Surrogate-model predictions for real and hypothetical materials

ML-HSEsol predicts that triclinic BeSe (P-1) has an electronic permittivity of 5.21.
ML-r2SCAN gives Nd3Te10As6S3 (Cmmm) a bulk modulus of 34.7 GPa.
ML-RPBE gives the (010) orthorhombic PtRh surface (Pnma) an adsorption energy of OH by RPBE of 0.44 eV.
ML-r2SCAN+rVV10 predicts that monoclinic C₁₂H₁₄AgN₇S₃ (C2/c) has a hole mass of 7.4 m_e.
ML-r2SCAN gives Fe₃Y/a-HfO₂, with 7 O/nm² at the interface (remark: a learned potential made the glass; this method failed a lab check) an effective work function of 3.70 eV.
ML-HSE06 gives MgZnTeS (R3m) an estimated band gap of 2.41 eV.
ML-HSE06 gives the (10-2) triclinic Ag₆La₄MnS₁₀ surface (P-1) (from the bulk band edges) an ionization potential of 5.51 eV.
an ML model of a dielectric-dependent hybrid + spin-orbit coupling gives NaSbO3/YSc0.5In0.5O3 on SrHf0.25Ti0.75O3(001) (remark: this method failed a lab check) an electron barrier from the first layer into the second of 3.95 eV.
ML-r2SCAN+D3 gives amorphous gallium-germanium-tellurium-selenium (9 at.% Ga, 21 at.% Ge, 20 at.% Te and 50 at.% Se) (remark: a learned potential made the glass) a formation energy of -0.19 eV/atom.
ML-HSE06+D3 gives AgIn2PS2 (P4212) an estimated band gap of 1.35 eV.
ML-r2SCAN+rVV10 predicts that Cu(001) on top of Ga₂O₃(0001) (corundum structure) (remark: this method failed a lab check) has a work of separation of 1.38 J/m².
ML-r2SCAN, with HSE06's ε∞ gives monoclinic Ba₂IrO₆Ra (C2/m) a static dielectric constant of 20.9.
ML-r2SCAN gives cubic LiMnV₂ (Fm-3m) a shear modulus of 53 GPa.
ML-r2SCAN+rVV10 with HSE06 band edges gives PbTe(110) [Fm-3m] covered by ZnS(10-10) [P6₃mc] [4H polytype] a valence offset (film less substrate) of -1.33 eV.
ML-r2SCANh gives monoclinic Cu₁₆GeS₃₂Si₈Zn₇ (Cm) a formation energy of -0.68 eV per atom.
ML-r2SCAN+rVV10 predicts that amorphous Al55Si32Sr13 oxide (remark: a learned potential made the glass) has a Young's modulus of 92 GPa.